# Output of a DFT surrogate for materials that may not exist

formula; space group; method; result
BaAg5; C2/m; ML-r²SCAN; states at Fermi level 0.384 per eV per atom
MnCdI4; C2/m; ML-r2SCAN+U+rVV10; formation energy with spin-orbit coupling -0.76 eV/atom
YAlSe3; Cmcm; ML-HSE; estimated band gap with spin-orbit coupling 1.86 eV
Ir4BiP5; P4/mmm; ML-r²SCAN; reflectance (633 nm) 49.6 %